Estimated by a model fitted to DFT

the tetragonal Sn (100)/wurtz-stannite Cu2ZnSiS4 (110) interface was studied in ML-r2SCAN+rVV10 (remark: this method failed a lab check: work of separation), where its ideal work of separation equals 0.44 J/m2.

the bcc W (111)/orthorhombic Ni2Ge (001) interface was studied in ML-r2SCAN+rVV10, where its ideal work of separation equals 5.36 J/m2.

the kesterite Cu2ZnSnS4 (001)/rhombohedral NaLuS2 (10-14) interface was studied in ML-r2SCAN+rVV10, where its ideal work of separation equals 1.03 J/m2.

Within ML-r2SCAN+rVV10, the tetragonal FePd (001)/CsCl-type NdZn (100) interface is found to have an ideal work of separation of 3.51 J/m2.

Within ML-r2SCAN+rVV10, Pna21 BeSiN2(100) on R-3 CaSnO3(0001) is found to have an ideal work of separation of 2.17 J/m2.

Within ML-r2SCAN+rVV10, the orthorhombic KNbO3 (100)/tetragonal PrOI (001) interface is found to have an ideal work of separation of 0.22 J/m2.

the cubic ScPt3 (111)/orthorhombic Ca3VN3 (010) interface was studied in ML-r2SCAN+rVV10 (remark: this method failed a lab check: work of separation), where its ideal work of separation equals 1.86 J/m2.

Within ML-r2SCAN+rVV10, the L12 ThRh3 (100)/tetragonal SnF4 (001) interface (remark: this method failed a lab check: work of separation) is found to have an ideal work of separation of 1.29 J/m2.

Within ML-r2SCAN+rVV10, the cubic YbHg (110)/monoclinic HgCdO2 (010) interface (remark: this method failed a lab check: work of separation) is found to have an ideal work of separation of 2.57 J/m2.

the tetragonal Hf5Te4 (100)/tetragonal ZnGeP2 (110) interface was studied in ML-r2SCAN+rVV10 (remark: this method failed a lab check: work of separation), where its ideal work of separation equals 1.25 J/m2.

the fcc Pt (100)/cubic Ir (111) interface was studied in ML-r2SCAN+rVV10, where its ideal work of separation equals 4.69 J/m2.

Within ML-r2SCAN+rVV10, the B2 TiRe (110)/cubic PmPo (100) interface is found to have an ideal work of separation of 2.54 J/m2.

Within ML-r2SCAN+rVV10, I41/amd Sn(101) on Fm-3m Cu(110) is found to have an ideal work of separation of 2.25 J/m2.

Within ML-r2SCAN+rVV10, the bcc Ta (110)/tetragonal MgSiAs2 (110) interface (remark: this method failed a lab check: work of separation) is found to have an ideal work of separation of 2.66 J/m2.

Within ML-r2SCAN+rVV10, the tetragonal ZnF2 (100)/monoclinic Cu2GeSe3 (010) interface is found to have an ideal work of separation of 0.39 J/m2.

Within ML-r2SCAN+rVV10, the tetragonal TiAl (110)/orthorhombic ThSe2 (100) interface (remark: this method failed a lab check: work of separation) is found to have an ideal work of separation of 1.14 J/m2.